Values estimated by a neural network for real and hypothetical materials (not calculations).

compound  symmetry  system  theory  remark  result
CaIn₂Se₄(0001) slab  R-3m  -  ML-r2SCAN+rVV10  -  surface energy 0.1 J/m²
GeAsSbSe glass (atomic ratio Ge:As:Sb:Se = 4:27:11:58)  -  -  ML-r2SCAN with HSE06's shift  a learned potential made the glass; this method failed a lab check  estimated Tauc gap 1.5 eV
P63/mmc C(0001) on C2/c CaAl4O7(11-1)  -  -  ML-r2SCAN+rVV10 with HSE06 band edges  this method failed a lab check  electron barrier 3.2 eV
TiRh₄Ag₃  P4/mmm  -  ML-r²SCAN  -  bulk modulus 175 GPa
Ti₂Ga on SiGe (110)  -  -  ML-r2SCAN with HSE06 band edges  this method failed a lab check  electron barrier 0.5 eV
dialuminum triselenide  Cc  nitrogen replacing selenium, in the growth environment that most promotes this defect  ML-r2SCAN with HSE06 band edges  further charges may be stable  formation energy with Fermi level in mid gap 0.9 eV
Na₆Mg₂Al₂HfSnO₁₂  C2  nitrogen replacing oxygen  an ML model of the study of a defect (r2SCAN, against HSE06's band edges, with one trapped carrier's self-interaction removed)  further charges may be stable  defect's formation energy in mid-gap, under the growth that favours it 2.9 eV
P6₃/mmc cobalt (10-10) deposited on P2₁/c SrBiO₃ (10-1)  -  -  ML-r2SCAN+rVV10 with HSE06 band edges  this method failed a lab check  electron barrier 0.1 eV
Li₄PdP₂S₈  P-1  -  ML-r²SCAN  -  estimated band gap 1.9 eV
Cmcm yttrium monosilicide (010)/P-3m1 SrMg₂N₂ (0001) stack  -  -  ML-r2SCAN+rVV10  this method failed a lab check  work of separation 1.2 J/m²
BaMgTi₂O₆  Amm2  -  ML-HSE06  -  static dielectric constant 21
(Zr,Al)Ox-inserted amorphous SiO₂/HfO₂ (inserted cations: 75% Zr, 25% Al)  -  -  ML-r²SCAN  a learned potential made the glass; this method failed a lab check; the HfO2 is largely crystalline  threshold shift -0.03 V